Throughout this document, values are a machine-learned model's estimates of what the named functional would produce, not calculations or measurements. Some random noise has been added.

The ML-estimated r2SCAN meta-GGA value of the segregation energy for interstitial Nb at the interface that Si(110) forms with VSi2 (remark: an idealized interface) is -3.02 eV.
Applied to an interface between YGe and Ge(100) containing one Co atom in an interstitial position (remark: an idealized interface), ML-estimated r2SCAN meta-GGA gives the best-site segregation energy as -1.74 eV.
System: Sr-terminated orthorhombic perovskite-structured SrHfO3(010) covered first with S at 0.89 monolayer coverage and then with Mo(110) (remark: this method failed a lab check: a work of adhesion's change between two substrates); functional: ML-estimated r²SCAN+rVV10; relaxed separation energy per unit area: 0.8 J/m².
The short answer is that the ML-estimated HSE06 hybrid DFT sequential binding energy (energy with which the preformed neutral cluster holds one further neutral interstitial) for the B interstitial attached to a monovacancy with one Bi substituted in its first shell in silicon is 6.4 eV.
Within the ML-estimated HSE06 hybrid DFT approximation, the association energy (energy released on pairing) for neutral pair from neutral constituents for a nearest-neighbor V_Ge–As_Ge pair in α-quartz GeO2 (P3121, No. 152) takes the value 4.6 eV.
The binding energy (> 0 is attractive) for neutral pair from neutral constituents obtained with ML-estimated HSE06 hybrid DFT for W incorporated on the Si sublattice complexed with Bi incorporated on the C sublattice in zinc-blende SiC is about 1.5 eV.
Q: What is the ML-estimated HSE06 hybrid DFT binding energy Eb for neutral defects (energy released on pairing) for a Mn–Ti defect pair (Mnᵢ–Tiᵢ) in h-BN (P6₃/mmc, hexagonal)? A: 1.32 eV.
Here the segregation energy for an extra Ag atom between lattice sites at the interface of HfSn on Si(100) (remark: an idealized interface) is given by ML-estimated r2SCAN meta-GGA as -2.11 eV.
If you need the Eb for neutral pair from neutral constituents (positive means attraction) for the Fe_Ge–Nb_Ge center in Ge, ML-estimated HSE06 hybrid DFT gives 2.3 eV.
Density functional theory with ML-estimated r2SCAN meta-GGA puts the segregation energy (negative when the best interface site is more stable than a site inside the semiconductor) for a single Bi atom replacing Si where Ni3Sb (relaxed from COD 1537947) meets Si(111) (remark: an idealized interface) at -1.0 eV.
Note on the S–B complex (S_{Ge}–B_{i}) in diamond-cubic Ge (Fd-3m, No. 227): pairing energy (neutral defects, positive = bound) with ML-estimated HSE06 hybrid DFT is 3.3 eV.
Our ML-estimated HSE06 hybrid DFT estimate of the total association energy (energy released when the vacancy and all dopants come together, all species neutral) for a monovacancy with one As and one S substituted in its first shell in Si is 4.8 eV.
